Machine-learning estimates for known or invented materials (not simulated directly).

We ran ML-r²SCAN+rVV10 with HSE06 band edges on Sm on the Cd site (SmCd) in Mg2CdSe3 in Cc (remark: further charges may be stable; 4f levels left out) and found that its (+1/0) donor level above the valence band is 2.8 eV. We ran ML-DD-RSH-CAM on interstitial H (H(i)) in Zn2VN3 in Cmc2_1 (remark: further charges may be stable) and found that its (+1/0) donor level above the valence band is 2.0 eV. We ran ML-HSE on F on the S site (FS) in NbS3 in P-1 (remark: further charges may be stable) and found that its (+1/0) donor level above the valence band is 0.3 eV. We ran ML-r²SCAN with HSE06 band edges on interstitial O in Dy(ClO3)3 in P21/c (remark: further charges may be stable; 4f levels left out) and found that its (+1/0) donor level above the valence band is 1.4 eV. When a Ga-site vacancy (VGa) in Ag2Ga2Te3S in C2 is calculated with ML-r²SCAN with HSE06 band edges (remark: further charges may be stable), the (+1/0) donor level above the valence band is 0.3 eV. When interstitial H (H(i)) in CdS in Fm-3m is calculated with ML-r²SCAN with HSE06 band edges (remark: further charges may be stable), the (+1/0) donor level above the valence band is 1.2 eV. We ran ML-r²SCAN with HSE06 band edges on interstitial Sn (Sn(i)) in Sn3ZrO8 in P-1 (remark: further charges may be stable) and found that its (+1/0) donor level above the valence band is 3.4 eV. We ran ML-HSE on Se on the Br site (SeBr) in PrOBr in P4/nmm (remark: further charges may be stable; 4f levels left out) and found that its (+1/0) donor level above the valence band is 1.3 eV. We ran ML-HSE on N on the O site (NO) in HfO2 in Pca2_1 (remark: further charges may be stable) and found that its (+1/0) donor level above the valence band is 1.8 eV. We ran ML-HSE on Si on the Ga site (SiGa) in Ag2Ga2TeSe3 in C2 (remark: further charges may be stable) and found that its (+1/0) donor level above the valence band is 1.4 eV. We ran ML-HSE on Tb on the Cd site (TbCd) in MgCd2S3 in Imm2 (remark: further charges may be stable; 4f levels left out) and found that its (+1/0) donor level above the valence band is 2.8 eV. We ran ML-HSE on Si on the Ga site (SiGa) in InGaAs2 in P-4m2 (remark: further charges may be stable) and found that its (+1/0) donor level above the valence band is 0.7 eV. We ran ML-HSE on Sb on W's site in Al2W3N6 in Cm (remark: further charges may be stable) and found that its (+1/0) donor level above the valence band is 0.2 eV. When Mn on the Al site (MnAl) in Ga3AlN4 in P-43m is calculated with ML-r²SCAN with HSE06 band edges (remark: further charges may be stable), the (+1/0) donor level above the valence band is 1.7 eV. When In on Sn's site in Ca2TiSnSi2O10 in P-1 is calculated with ML-r²SCAN with HSE06 band edges (remark: further charges may be stable), the (+1/0) donor level above the valence band is 0.9 eV. We ran ML-DD-RSH-CAM on F on the O site (FO) in CNAS (Ca3Al3NbSi2O14) (remark: further charges may be stable) and found that its (+1/0) donor level above the valence band is 5.8 eV. We ran ML-HSE on S on the Hg site (SHg) in MgHgS2 in R3m (remark: further charges may be stable) and found that its (+1/0) donor level above the valence band is 0.7 eV. We ran ML-HSE on Cr on the Cu site (CrCu) in CuAlSe2 in I-42d (remark: further charges may be stable) and found that its (+1/0) donor level above the valence band is 0.8 eV. When Zr on the Sm site (ZrSm) in CsSm(CO3)2 in C2/c is calculated with ML-HSE (remark: further charges may be stable; 4f levels left out), the (+1/0) donor level above the valence band is 4.3 eV. When Si on the P site (SiP) in Sr3P4 in Fdd2 is calculated with ML-r²SCAN+rVV10 with HSE06 band edges (remark: further charges may be stable), the (+1/0) donor level above the valence band is 0.4 eV. We ran ML-HSE on Te on the F site (TeF) in KAsF6 in R-3m (remark: further charges may be stable) and found that its (+1/0) donor level above the valence band is 3.8 eV. We ran ML-HSE on K on the O site (KO) in Au2(C2O5)(CO3)2 in C2/c (remark: further charges may be stable) and found that its (+1/0) donor level above the valence band is 1.7 eV. We ran ML-HSE on Br on the Se site (BrSe) in RbInSeO in Cc (remark: further charges may be stable) and found that its (+1/0) donor level above the valence band is 2.4 eV. When interstitial Si (Si(i)) in BaSiN2 in Cmce is calculated with ML-r²SCAN with HSE06 band edges (remark: further charges may be stable), the (+1/0) donor level above the valence band is 2.5 eV.